Properties predicted by machine learning for real and hypothetical materials:

We ran ML-r2SCAN meta-GGA on Sc6NiCu5 in Cmmm and found that its total DOS at the Fermi energy is 0.64 per eV per atom. We ran ML-r2SCAN meta-GGA on TiCu2Si2 in I4/mmm and found that its total DOS at the Fermi energy is 0.273 per eV per atom. We ran ML-r2SCAN meta-GGA on Cu3Tc in Pmmm, no. 47 and found that its total DOS at the Fermi energy is 0.501 per eV per atom. When InRu4Sn3 in I4/mmm, no. 139 is calculated with ML-r2SCAN meta-GGA, the total DOS at the Fermi energy is 0.169 per eV per atom.